Surrogate-model predictions

Within ML-predicted r2SCAN+rVV10, Pm-3m CoAl(110) on R-3m Cs2O(0001) (remark: this method failed a lab check: work of separation) is found to have a W$_{sep}$ of 0.47 J/m2.
Within ML-predicted r2SCAN+rVV10, strontium metaantimonate (10$\bar{1}$1) on hafnium triselenide (10$\bar{1}$) is found to have a W$_{sep}$ of 0.55 J/m2.
Within ML-predicted r2SCAN+rVV10, dimolybdenum boride (001) on Hf$_5$Te$_4$ (110) is found to have a W$_{sep}$ of 2.25 J/m2.
nickel germanide (101) on bismuth (01$\bar{1}$5) was studied in ML-predicted r2SCAN+rVV10, where its W$_{sep}$ equals 1.42 J/m2.
Within ML-predicted r2SCAN+rVV10, tungsten (110) on bismuth oxide ($\bar{1}$01) (bismite structure) (remark: this method failed a lab check: a work of adhesion's change between two substrates) is found to have a W$_{sep}$ of 2.14 J/m2.
zirconium trialuminide (001) on titanium monoxide (20$\bar{1}$) was studied in ML-predicted r2SCAN+rVV10, where its W$_{sep}$ equals 2.17 J/m2.
copper (111) on ruthenium aluminide (111) was studied in ML-predicted r2SCAN+rVV10, where its W$_{sep}$ equals 3.82 J/m2.
tetragonal yttrium disilicide (103) on MgO$_2$H$_2$ (0001) was studied in ML-predicted r2SCAN+rVV10 (remark: this method failed a lab check: work of separation), where its W$_{sep}$ equals 0.34 J/m2.